Y4B2O9 (RT): ML-estimated effective mass = 0.61 m_e
The ML-estimated Knoop hardness of Li4Cd2O9 is 12.0 GPa.
What's the ML-estimated atomic volume of KGa(NH2)4? It's 10.47 Å³.
In GdGe66 the ML-estimated band gap is 0.61 eV at room temperature.